compound, theory, remark, work of separation [J/m²]
Bi(0001)–TeO2(101) (paratellurite type) interface, ML-r2SCAN+rVV10, this method failed a lab check, 0.28
Ni(001)–ReB2(11−20) (rhenium diboride type) interface, ML-r2SCAN+rVV10, this method failed a lab check, 5.25
CoAl(110)–GaPO4(01−12) (berlinite type) interface, ML-r2SCAN+rVV10, this method failed a lab check, 1.15
W(110)–TiSi(110) (FeB type) interface, ML-r2SCAN+rVV10, this method failed a lab check, 4.13
Cu(111)–ReB2(10−10) (rhenium diboride type) interface, ML-r2SCAN+rVV10, this method failed a lab check, 3.90
NiAl(110)–SnO2(110) (rutile type) interface, ML-r2SCAN+rVV10, this method failed a lab check, 1.79
Os(0001)–VSi2(11−21) (C40 type) interface, ML-r2SCAN+rVV10, this method failed a lab check, 4.76
Sb(0001)–Sc2Si2O7(111) (thortveitite type) interface, ML-r2SCAN+rVV10, this method failed a lab check, 0.29
Sb(0001) on Ta2O5(111) (B-type pentoxide structure), ML-r2SCAN+rVV10, this method failed a lab check, 0.29
Ir(111) on MoB(112) (α-MoB structure), ML-r2SCAN+rVV10, this method failed a lab check, 4.84
Pt3Sn(111)–Sr-ended SrHfO3(101) (orthorhombic perovskite type) interface, ML-r2SCAN+rVV10, this method failed a lab check, 1.21
CuZn(110)–Ti2N(111) (anti-rutile type) interface, ML-r2SCAN+rVV10, this method failed a lab check, 2.53
Ca(111)–LaAlO3(10−10) (rhombohedral perovskite type) interface, ML-r2SCAN+rVV10, this method failed a lab check, 1.26
CuZn(110) on CaMoO4(001) (scheelite structure), ML-r2SCAN+rVV10, this method failed a lab check, 0.47
RuAl(110)–Nb2O5(100) (B-type pentoxide type) interface, ML-r2SCAN+rVV10, this method failed a lab check, 1.46
Pd(111)–SrO(001) (rock salt type) interface, ML-r2SCAN+rVV10, this method failed a lab check, 1.14
Tl(0001)–Y-ended YB2(0001) (aluminium diboride type) interface, ML-r2SCAN+rVV10, this method failed a lab check, 1.69
Ir(111)–BaO-ended BaSnO3(001) (cubic perovskite type) interface, ML-r2SCAN+rVV10, this method failed a lab check, 0.77
W(110)–Hf-ended SrHfO3(101) (orthorhombic perovskite type) interface, ML-r2SCAN+rVV10, this method failed a lab check, 1.88
Ag(001) on BaWO4(001) (scheelite structure), ML-r2SCAN+rVV10, this method failed a lab check, 0.49
Ni(111) on Ti2N(111) (anti-rutile structure), ML-r2SCAN+rVV10, this method failed a lab check, 3.71
Pd(111)–YTaO4(010) (M′-fergusonite type) interface, ML-r2SCAN+rVV10, this method failed a lab check, 0.83
Al(001)–SrO(001) (rock salt type) interface, ML-r2SCAN+rVV10, this method failed a lab check, 0.97
Sn(100)–Nb2C(01−11) (anti-CdI2 type) interface, ML-r2SCAN+rVV10, this method failed a lab check, 2.36